Estimates from a network trained on simulations for possibly hypothetical materials.

Formula; Symmetry; Theory; Interband imaginary permittivity ε″ at 5 eV
Cu5NaCl8; I-4, no. 82; ML-r²SCAN+rVV10; 1.48
SnLa4S2Se; P2/m, no. 10; ML-r²SCAN+rVV10; 6.17
Cr3CoN; Pm-3m; ML-r2SCAN; 7.96
Rh2ZnB; Pmma, no. 51; ML-r2SCAN; 7.68
InTbGe; Cmcm, no. 63; ML-r2SCAN; 7.76
Ba6MgAu2; P-3; ML-r2SCAN; 3.05
RhRuTa2; P4/mmm, no. 123; ML-r2SCAN; 14.5
InY; Cmcm, no. 63; ML-r2SCAN; 9.4
RuCrAl2; Fm-3m, no. 225; ML-r2SCAN; 8.13
GaZn2Pt3; Pmmm, no. 47; ML-r2SCAN; 6.72
Al5Cu5Ca2; Pmmm, no. 47; ML-r2SCAN; 6.29
CoMnSr2O6; Fm-3m, no. 225; ML-r²SCAN+U; 2.27
YLaCuSn; F-43m; ML-r2SCAN; 7.82
Zr6GaN4; P4/m, no. 83; ML-r2SCAN; 6.69
Rh4Zn4Ir; I4/mmm; ML-r2SCAN; 6.08
Y16Ge5AsSeN5; I-4; ML-r²SCAN+rVV10; 8.09